Estimated by a model fitted to DFT

1. Sc2O3, Br substituting O and migrating via a O vacancy [+3], bixbyite: surrogate r2SCAN hopping barrier for long-range diffusion 1.98 eV
2. zinc-blende BAs, Al occupying one B site directly beside the Ta-on-B substitution: surrogate HSE06 binding energy of the complex formed via Al_B(0) + Ta_B(+1) → Al_B–Ta_B(+1) 0.08 eV
3. 4H-SiC [P63mc], Be at a C site paired with a H_i interstitial: ML-HSE06 binding energy, neutral complex from neutral partners 3.62 eV
4. wurtzite GaN, single Ga vacancy immediately neighbouring a single S atom replacing N: ML-estimated HSE06 fixed-charge binding energy for S_N(+1) + v_Ga(-1) → S_N–v_Ga(0) 2.24 eV
5. alpha-Al2O3 [R-3c], nickel on the aluminum site paired with tantalum on the aluminum site: surrogate HSE06 (remark: shallow levels aren't counted) ε(-3/-4) above the valence band maximum 8.06 eV
6. rhombohedral LaAlO3, Be on La's site next to Ge on Al's site: ML-HSE06 (remark: shallow levels aren't counted) (+2/+1) level measured from the valence band maximum 0.41 eV
7. orthorhombic Si2N2O, nearest-neighbor pair of a carbon atom at an interstitial site and gallium substituting for silicon: ML-HSE06 (remark: shallow levels aren't counted) -1/-3 level relative to the VBM 5.14 eV
8. hafnon, HfSiO4, gallium replacing a hafnium atom next to lanthanum on the hafnium site: surrogate HSE06 (remark: shallow levels aren't counted) ε(-2/-4) measured down from the conduction band edge 0.3 eV
9. ZB GaAs, Te_As-Ti_Ga complex: ML-estimated HSE06 (remark: shallow levels aren't counted) +2/+1 thermodynamic level (from VBM) 0.21 eV
10. germanium, As_Ge-Li_i pair: ML-predicted HSE06 fixed-charge binding energy (q = 0) 0.05 eV
11. bulk 2H-WS2, first-neighbour pair formed by substitutional Zn on the W site and Mo occupying one W site: ML-predicted HSE06 (remark: shallow levels aren't counted) transition level above valence band (-1/-2) 0.72 eV
12. baddeleyite-type hafnium(IV) oxide, vanadium interstitial next to a copper interstitial: estimated HSE06 hybrid DFT (remark: shallow levels aren't counted) E(4+/3+) - E_VBM 2.31 eV
13. ZnS, Zn-site Zr with an adjacent Zn vacancy in charge state 0, zinc-blende: ML-r2SCAN energy barrier for diffusion (excluding formation) 1.55 eV
14. alpha-CaF2, O on the F site beside B on the Ca site: estimated HSE06 (remark: shallow levels aren't counted) location of ε(+2/+1) above the valence band edge 1.97 eV
15. cubic BN, nearest-neighbor pair of a lutetium atom occupying a boron site and calcium on the boron site: ML-HSE06 stabilization energy of the pair in Ca_B(0) + Lu_B(0) → Ca_B–Lu_B(0) 0.92 eV
16. C [Fd-3m], complex of cobalt substituting for carbon and oxygen in place of one carbon atom: ML-estimated HSE06 neutral binding energy 4.15 eV
17. wurtzite ZnO, Ga_Zn-Zn_i pair: estimated HSE06 binding energy (positive if they attract) (between neutral defects) -0.55 eV
18. diamond cubic Si, one Ag atom in place of a host Si atom in the first coordination shell of one Sn atom in place of a host Si atom: ML-predicted HSE06 reaction energy gain for Ag_Si(+1) + Sn_Si(0) → Ag_Si–Sn_Si(+1) 0.34 eV
19. rutile SnO2, Ga_O-Ta_Sn pair: ML-estimated HSE06 binding energy (positive if they attract) (between neutral defects) 1.36 eV
20. MgO [Fm-3m], interstitial Te diffusion, rock-salt, charge -2: ML-r2SCAN rate-limiting migration barrier 1.93 eV
21. zinc-blende GaSb, Ga monovacancy paired with La at a site normally held by Ga at nearest-neighbour distance: ML-HSE06 complex binding energy for total charge -1 0.54 eV
22. wurtzite AlN, interstitial Be and substitutional P on the N site side by side: ML-predicted HSE06 fixed-charge binding energy (q = 0) 0.4 eV
23. quartz-type GeO2, C_O–V_O pair carrying total charge +2: ML-predicted r2SCAN migration enthalpy 2.79 eV
24. bixbyite In2O3 [Ia-3], Mo on In's site next to Nb on In's site: ML-HSE06 binding energy of the +4 complex -1.2 eV